Output of a DFT surrogate for possibly hypothetical materials (not calculations):

formula	symmetry	case	functional	result
Ca2VGa3	Cmcm	-	ML-DFT (r2SCAN)	size of the spin polarisation at Fermi level 0.0 %
PbBaS₂	P4/nmm	evaluated at temperature T = 300 K	ML-r²SCAN+rVV10	lattice thermal conductivity (c) 1.00 W/(m K)